Within ML-r2SCAN+rVV10, a bilayer of Ta2NiS6 (remark: this method failed a lab check) is found to have a work of separation of 0.328 J/m². Within ML-r2SCAN+rVV10, bilayer Bi2SeS2 (remark: this method failed a lab check) is found to have a work of separation of 0.273 J/m². Within ML-r2SCAN+rVV10, bilayer Sn3As2Te6 (remark: this method failed a lab check) is found to have a work of separation of 0.348 J/m². Within ML-r2SCAN+rVV10, a bilayer of GeSiS3 (remark: this method failed a lab check) is found to have a work of separation of 0.269 J/m². Within ML-r2SCAN+rVV10, a bilayer of AlNH3F3 (remark: this method failed a lab check) is found to have a work of separation of 0.575 J/m². a bilayer of La2PSe2 was studied in ML-r2SCAN+rVV10 (remark: this method failed a lab check), where its work of separation equals 0.307 J/m². bilayer Ta2AgS4 was studied in ML-r2SCAN+rVV10 (remark: this method failed a lab check), where its work of separation equals 0.404 J/m². a bilayer of CdThBr6 was studied in ML-r2SCAN+rVV10 (remark: this method failed a lab check), where its work of separation equals 0.265 J/m². Within ML-r2SCAN+rVV10, a bilayer of TaS3 (remark: this method failed a lab check) is found to have a work of separation of 0.345 J/m². Within ML-r2SCAN+rVV10, a bilayer of Bi4Te3S3 (remark: this method failed a lab check) is found to have a work of separation of 0.283 J/m². Within ML-r2SCAN+rVV10, a bilayer of TeP4N2H8O4 (remark: this method failed a lab check) is found to have a work of separation of 0.247 J/m². Within ML-r2SCAN+rVV10, a bilayer of (FeO)2SeO4 (remark: this method failed a lab check) is found to have a work of separation of 0.437 J/m².